Machine-learning estimates, not calculations

formula & method & remark & work of separation [J/m²] \\
\hline
MnAs(10-11) on a LaCu$_2$(10-11) substrate & ML-estimated r2SCAN+rVV10 & - & 2.3 \\
Ti$_8$C$_5$(0001) on a BaI$_2$(001) substrate & ML-estimated r2SCAN+rVV10 & this method failed a lab check: work of separation & 1.11 \\
PtIn$_2$(111) on a ZrGe(001) substrate & ML-estimated r2SCAN+rVV10 & - & 1.69 \\
SrHg(110) on a TiRe(110) substrate & ML-estimated r2SCAN+rVV10 & - & 2.42 \\
Mg$_2$Sn(111) on a ZnF$_2$(101) substrate & ML-estimated r2SCAN+rVV10 & - & 0.97 \\
Fm-3m Pd(100) on P63/mmc Ru(10-10) & ML-estimated r2SCAN+rVV10 & - & 4.78 \\
Pm-3n Mo3Ga(100) on I222 Ag2BaSnS4(001) & ML-estimated r2SCAN+rVV10 & this method failed a lab check: work of separation & 2.49 \\
Pt(110) on a Cu$_3$TaSe$_4$(110) substrate & ML-estimated r2SCAN+rVV10 & this method failed a lab check: work of separation & 2.11 \\
P63/mmc Tb(10-10) on Fm-3m LiCl(100) & ML-estimated r2SCAN+rVV10 & this method failed a lab check: work of separation & 0.4 \\
Bi$_2$O$_2$S(021) on a Ba$_2$PCl(0001) substrate & ML-estimated r2SCAN+rVV10 & - & 0.33 \\
cubic CdS(110) on an YCuS$_2$(100) substrate & ML-estimated r2SCAN+rVV10 & - & 0.44 \\
LaCu$_2$(10-11) on a NbIr(101) substrate & ML-estimated r2SCAN+rVV10 & - & 2.86 \\
Ca(111) on Si2N2O(110) (sinoite structure) & ML-estimated r2SCAN+rVV10 & this method failed its lab check & 2.44 \\
YCu$_5$(10-10) on a Ti$_2$AlN(0001) substrate & ML-estimated r2SCAN+rVV10 & - & 3.65 \\
MoGe$_2$(001) on a SiC$_2$N$_4$(110) substrate & ML-estimated r2SCAN+rVV10 & this method failed a lab check: work of separation & 0.77 \\
Ag$_2$SiO$_3$(011) on a MgF$_2$(100) substrate & ML-estimated r2SCAN+rVV10 & - & 0.75 \\